A fitted model's guesses:

ML-r2SCAN+rVV10 predicts that ML phosphorene contacted by Bi(0001) has a unrelaxed work of separation of 0.36 J/m².

ML-r2SCAN+rVV10 predicts that ML ZrS₂ contacted by Co(0001) has a unrelaxed work of separation of 1.44 J/m².

ML-r2SCAN+rVV10 predicts that ML ZrS₂ contacted by AuAl₂(111) has a unrelaxed work of separation of 1.03 J/m².

ML-r2SCAN+rVV10 predicts that ML MoSSe (S side down) contacted by Nb₂CS₂ has a unrelaxed work of separation of 0.35 J/m².

ML-r2SCAN+rVV10 predicts that ML phosphorene contacted by Ni(100) has a unrelaxed work of separation of 4.22 J/m².

ML-r2SCAN+rVV10 gives ML PtSe₂ contacted by NiSi₂(110) a unrelaxed work of separation of 0.50 J/m².

ML-r2SCAN+rVV10 gives ML MoSSe (Se side down) contacted by Cu₃Au(111) a unrelaxed work of separation of 0.75 J/m².

ML-r2SCAN+rVV10 gives ML BiOCl contacted by graphite a unrelaxed work of separation of 0.25 J/m².

ML-r2SCAN+rVV10 gives ML Sb₂Te₃ contacted by Ta(111) a unrelaxed work of separation of 4.90 J/m².

ML-r2SCAN+rVV10 predicts that ML PdSe₂ contacted by Mo(100) has a unrelaxed work of separation of 5.46 J/m².

ML-r2SCAN+rVV10 gives ML HfSe₂ contacted by NiSi₂(110) a unrelaxed work of separation of 0.36 J/m².

ML-r2SCAN+rVV10 predicts that ML HfSe₂ contacted by Os(0001) has a unrelaxed work of separation of 1.22 J/m².